{"formula": "Ho2SbO2", "sg": "I4/mmm", "xc": "ML-r2SCAN meta-GGA", "interband contribution to ε2 at 1 eV": 0.455}
{"formula": "Hf5Mn4In2Si3B8", "sg": "C2/m, monoclinic", "xc": "ML-r2SCAN meta-GGA", "interband contribution to ε2 at 1 eV": 31.9}
{"formula": "Co5N", "sg": "I4/m, tetragonal", "xc": "ML-r2SCAN meta-GGA", "interband contribution to ε2 at 1 eV": 44.7}
{"formula": "AlBiP2", "sg": "Pmn21, orthorhombic", "xc": "ML-r2SCAN meta-GGA", "interband contribution to ε2 at 1 eV": 2.43}
{"formula": "AlTi2Mo", "sg": "P4/mmm, tetragonal", "xc": "ML-r2SCAN meta-GGA", "interband contribution to ε2 at 1 eV": 28.7}
{"formula": "LaMg4In12Ga3Ni4", "sg": "Pmma, orthorhombic", "xc": "ML-r2SCAN meta-GGA", "interband contribution to ε2 at 1 eV": 58}
{"formula": "SrCoAu11", "sg": "C2/m, monoclinic", "xc": "ML-r2SCAN meta-GGA", "interband contribution to ε2 at 1 eV": 45.4}
{"formula": "SmCuSn", "sg": "P63/mmc, hexagonal", "xc": "ML-r2SCAN meta-GGA", "interband contribution to ε2 at 1 eV": 35.1}
{"formula": "OsAl12", "sg": "Im-3", "xc": "ML-r2SCAN meta-GGA", "interband contribution to ε2 at 1 eV": 59}
{"formula": "GaRuIrHg2", "sg": "I-4m2, tetragonal", "xc": "ML-r2SCAN meta-GGA", "interband contribution to ε2 at 1 eV": 30.9}
{"formula": "NiRuGaMg", "sg": "Pmmm, orthorhombic", "xc": "ML-r2SCAN meta-GGA", "interband contribution to ε2 at 1 eV": 21.7}
{"formula": "Y4Ag5", "sg": "Immm, orthorhombic", "xc": "ML-r2SCAN meta-GGA", "interband contribution to ε2 at 1 eV": 34.6}
{"formula": "CaZnIn5", "sg": "P4/mmm, tetragonal", "xc": "ML-r2SCAN meta-GGA", "interband contribution to ε2 at 1 eV": 49.9}
{"formula": "CaMg4", "sg": "I4/m, tetragonal", "xc": "ML-r2SCAN meta-GGA", "interband contribution to ε2 at 1 eV": 50.2}
{"formula": "La3Zr8GeRuPt6", "sg": "P2/c, monoclinic", "xc": "ML-r2SCAN meta-GGA", "interband contribution to ε2 at 1 eV": 34.7}
{"formula": "Zn2Ga2Mo2PdRh", "sg": "P4/mmm, tetragonal", "xc": "ML-r2SCAN meta-GGA", "interband contribution to ε2 at 1 eV": 32.9}